A fitted model's guesses for materials that may not exist (not calculations)

[ML-r²SCAN+rVV10] Hf3TiTe8 [R-3m]: formation energy = -0.92 eV/atom
[an ML model of the study of a defect (r²SCAN+rVV10, against HSE06's band edges)] tetragonal ordered Mg0.5Cd0.5GeAs2 [I-4], Na interstitial defect (Na_{i}) (remark: further charges may be stable): defect's formation energy in mid-gap, under the growth that favours it = 1.09 eV
[ML-HSE] Na3MgHP2O8 [P-1], (010) surface, from the bulk band edges: ionization energy = 6.80 eV
[ML-G0W0 with spin-orbit coupling] orthorhombic KMoSbO6 [Ima2]: estimated band gap = 4.57 eV
[an ML model of the study of adsorption in HSE06+D4 (starting from r²SCAN's structures)] tetragonal Pd3Te (211) [I-4]: adsorption energy of S by HSE06+D4 = -1.00 eV
[ML-r²SCAN] orthorhombic Y2AgIn5 [Cmcm]: plasma frequency = 3.43 eV
[ML-RPBE] trigonal Ni2Sb5 (2-1-12) [P-31m]: adsorption energy of H by RPBE = 0.33 eV
[ML-r²SCAN+rVV10] bilayer GeI4O12 (remark: this method failed a lab check): work of separation = 0.692 J/m²
[ML-r²SCAN] orthorhombic Gd2Cr3O12 [Fddd], neutral O monovacancy (V_{O}), O-rich: formation energy = 3.09 eV
[an ML model of a learned potential] amorphous La65Rh35 oxynitride with 18% N: density = 5.51 g/cm³
[ML-r²SCAN+rVV10] orthorhombic Er2CN (001) [Pmmm]: work function = 2.80 eV
[ML-r²SCAN+rVV10] Nb(110)–SnO monolayer interface: unrelaxed work of separation = 1.57 J/m²